The numbers that follow are not calculations or measurements: all are machine-learned estimates of what the specified method would give. Some random noise has been added.

For a nearest-neighbor Ge_{Zn}–Sr_{Zn} pair in cubic zinc selenide, the estimated HSE Eb (> 0 is attractive) for neutral defects is about 0.85 eV.
The estimated HSE data give the binding energy of the complex (energy released on pairing) for neutral pair from neutral constituents for substitutional C on the O site complexed with substitutional vanadium on the Sn site in rutile SnO2 as 1.7 eV.
The entry for the O self-interstitial complexed with interstitial Cl in α-quartz GeO2 (#152) records the estimated HSE Eb for neutral defects (> 0 is attractive) as 1.0 eV.
Going by estimated HSE, the association energy for neutral defects (positive if bound) for the complex formed by an interstitial Ta atom and P substituting for Se in 2H-Se2W should be 2.58 eV.
For a system consisting of Be_Al–Si_O in corundum (Al2O3), the estimated HSE binding energy (isolated defects minus complex) for neutral defects is about 2.6 eV.
For the (Y_La–B_La) defect complex in hexagonal La2O3 (P-3m1, trigonal), we find the estimated HSE complex binding energy (energy released on pairing) for neutral pair from neutral constituents to be 0.7 eV.
Here the Eb (neutral defects, energy cost of separating the pair) for a Co_Ge-F_i pair in α-quartz germanium dioxide (No. 152) is given by estimated HSE as about 2.06 eV.
The estimated HSE prediction for the binding energy Eb (positive if bound) for neutral pair from neutral constituents of the (Cu_i–Mn_i) defect complex in beta-gallium sesquioxide is -0.02 eV.
The estimated HSE functional places the binding energy (positive if they attract) (between neutral defects) for Bi on O's site next to interstitial F in rutile TiO2 (P42/mnm) at 2.7 eV.
Within estimated HSE, the binding energy (energy released when two neutral defects form a neutral pair) for the first-neighbour pair formed by the V_Mo defect and boron on the Mo sublattice in MoS$_{2}$ monolayer comes to about 1.6 eV.
The estimated HSE data give the E_b (neutral defects, > 0 is attractive) for As on O's site next to Pt on In's site in InGaZnO4 (P2/m, an ordered alloy) as 0.75 eV.
For a system consisting of bromine substituting for arsenic neighboring carbon at an interstitial site in cubic boron arsenide (F$\bar{4}$3m), the estimated HSE complex binding energy for neutral pair from neutral constituents (energy cost of separating the pair) is 1.9 eV.
In the case of a vacancy of As next to interstitial Mo in zinc-blende GaAs (F-43m), the binding energy (positive means attraction) for neutral defects from estimated HSE is 1.9 eV.
Our estimated HSE estimate of the binding energy (positive if they attract) (between neutral defects) for the O-Re pair (O_i–Re_Hf) in ferroelectric orthorhombic HfO2 is about 2.1 eV.
For the pair binding energy (positive if bound) for neutral defects for a vacancy of Sb next to interstitial Sc in zinc-blende GaSb (F-43m), the estimated HSE value is about 1.73 eV.
